# Approximate values from a learned model for real and hypothetical materials (not simulated directly)

Mn3Ga6SbPt6 (P3, No. 143) was studied in ML-r²SCAN, quasi-harmonic to first order, where its r²SCAN orientation-averaged coefficient of linear thermal expansion at room temperature equals 11.2 ppm/°C.